# Estimates from a network trained on simulations

Calculations on C13H15ClMoO3 (P-1, #2) with ML-r²SCAN+rVV10 yield a hole mass of 21 m_e. With ML-r²SCAN, we obtain for SrCa2O3 (Immm) a hole mass of 1.3 m_e. With ML-r²SCAN+rVV10, we obtain for K3As2P (P2_12_12_1, #19) a hole mass of 2.4 m_e. Calculations on NaAuH2 (R-3m) with ML-r²SCAN yield a hole mass of 0.7 m_e. Calculations on zeolite Li-ABW (LiAlSiO4·H2O) with ML-r²SCAN yield a hole mass of 9 m_e. With ML-r²SCAN+U+rVV10, we obtain for K3TlC2Br8 (R3c) a hole mass of 2.4 m_e. With ML-r²SCAN, we obtain for K2Sc2Ti2Cd4Pb7O18 (P-1) a hole mass of 1.7 m_e. Calculations on RbSrScCl6 (P-31c) with ML-r²SCAN+rVV10 yield a hole mass of 11 m_e.